Estimates, from a fitted model

# ML-estimated Young's modulus [gigapascals]; ML-estimated Debye characteristic temperature [K]
Cs6MnHC8N9 is 18.3 156
V1.6Si1.4 is 294 668
Co6Ti7 is 153 404
Zn0.994Nb0.006S is 85 339
Fe0.5Nb2.5AlC2 is 296 545
Fe13Pt126 is 216 251
Ba3Ge2S7 is 41.6 221
MnTiNi1.18Co0.82Sb2 is 138 312
MnSc2 is 79 317
MoNb2 is 164 337
Bi2Zn3 is 40.1 158
Yb2NGe2 (P4/mbm) is 119 270
CTi0.97V0.03 is 458 929
Y1.92Ho0.08Ni1.9Mg is 74 273
Sr5Li4CdN10 is 100 390
N2OS2 is 16.9 217
Cu2GeMn is 86 261
Ti0.8Au0.2 is 145 339
Gd4Co2In0.97Si0.12Ge3.88 is 124 282
BaCoN is 81 271
Hf2GeS is 183 321
BIO4 is 58 314
S7Y2Zr2 (Fd-3m) is 99 343
CoDy4La2Nb2Se15 is 81 236